# Neural-network predictions for real and hypothetical materials

crystal & symmetry & functional & remark & top zone-centre optical mode [cm⁻¹] \\
\hline
SrAl2O(BO3)2 & R32 & ML-DFT-r2SCAN & without LO-TO splitting & 1316 \\
La6OsO12 & R-3 & ML-DFT-r2SCAN & without LO-TO splitting & 676 \\
LaCo₂Ge₂ & C2/m, monoclinic & ML-DFT-r2SCAN & without LO-TO splitting & 272 \\
ScMnCo₂Si₂ & Cm, monoclinic & ML-DFT-r2SCAN & without LO-TO splitting & 415 \\
Li2Ca3Al5H23 & P-1 & ML-DFT-r2SCAN & without LO-TO splitting & 1932 \\
Cs2Sb2PAu3 & Amm2 & ML-r²SCAN+rVV10 & without LO-TO splitting & 330 \\
ScP & Fm-3m, cubic & ML-r²SCAN+rVV10 & without LO-TO splitting & 293 \\
Sr₂GeTiN₄ & I-4, tetragonal & ML-DFT-r2SCAN & without LO-TO splitting & 813 \\
PbTcBr₆ & C2/m, monoclinic & ML-r²SCAN+rVV10 & without LO-TO splitting & 241 \\
CaSnN₂ & R-3m, rhombohedral & ML-DFT-r2SCAN & without LO-TO splitting & 572 \\
Ba₃Br₂F₁₀ & Cmc2₁, orthorhombic & ML-DFT-r2SCAN & without LO-TO splitting & 489 \\
CuP₂TeO₈ & P2₁/m, monoclinic & ML-DFT-r2SCAN & without LO-TO splitting & 1239 \\
Al₈Fe₇Re₅Os₇ & P6₃mc, hexagonal & ML-DFT-r2SCAN & without LO-TO splitting & 403 \\
Mn₁₂GeTe₃S₃ & P-31m, trigonal & ML-DFT-r2SCAN & without LO-TO splitting & 341 \\
Rb₂In₂Sb₃ & P2₁/c, monoclinic & ML-r²SCAN+rVV10 & without LO-TO splitting & 194 \\
ZrSc16Nb2N10O11 & C2/m & ML-DFT-r2SCAN & without LO-TO splitting & 653 \\
Y₃Ga₃ZrS₈ & R-3m, rhombohedral & ML-r²SCAN+rVV10 & without LO-TO splitting & 306 \\
Co2(OH)3F & C2/m & ML-r²SCAN+U & without LO-TO splitting & 3753 \\
Co8RhS8 & Fm-3m & ML-DFT-r2SCAN & without LO-TO splitting & 448 \\
La2Sc17ZnCrIr6O40 & P1 & ML-DFT-r2SCAN & without LO-TO splitting & 695 \\
Ca₂As₂O₇ & Fd-3m, cubic & ML-DFT-r2SCAN & without LO-TO splitting & 780 \\
BaCa₃Po₄Ir₄O₉ & P1, triclinic & ML-DFT-r2SCAN & without LO-TO splitting & 680 \\
Ba12V6SbAsO32 & R3m & ML-DFT-r2SCAN & without LO-TO splitting & 910 \\
Nd₂Al₅In₃O₁₅ & P-1, triclinic & ML-r²SCANh & without LO-TO splitting & 817 \\